Machine-learning estimates, not calculations

According to surrogate HSE06, the first-neighbour pair formed by one N atom in place of a host Si atom and substitutional Ca on the Si site in silicon has a binding energy, neutral complex from neutral partners of 2.49 eV.
At the ML-estimated HSE06 level, B on the La site beside B at a La site in rhombohedral LaAlO3 (R-3c) shows a Fermi-level-dependent binding energy at the conduction band's bottom of 1.4 eV.
According to surrogate HSE06, a complex of Re substituting for Si and Si occupying one N site at nearest-neighbour separation in beta-Si3N4 has a binding energy (positive if they attract) (Re_Si(+2) + Si_N(+1) → Re_Si–Si_N(+3)) of 0.41 eV.
At the ML-predicted HSE06 level, Ag on Mo's site next to Ta on Mo's site in molybdenite (MoS2) (P63/mmc) shows a binding energy (attraction positive) for Ag_Mo(0) + Ta_Mo(-1) + h⁺ → Ag_Mo–Ta_Mo(0) of 0.37 eV.
According to ML-estimated HSE06, substitutional Y on the Al site with substitutional Be on the Al site as its nearest neighbour in theta-Al2O3 has a binding energy when E_F lies at mid-gap of 0.24 eV.
At the ML-predicted HSE06 level, Mo in place of one Zr atom next to interstitial H in ZrSiO4 (I41/amd) shows a binding energy with the Fermi level at mid-gap of -0.05 eV.
At the ML-predicted HSE06 level, interstitial N in the first coordination shell of a single C atom replacing Si in alpha-quartz SiO2 shows a neutral binding energy of 1.27 eV.
At the surrogate HSE06 level, strontium in place of one carbon atom beside selenium on the carbon site in 4H-SiC shows a binding energy for all-neutral constituents of 2.81 eV.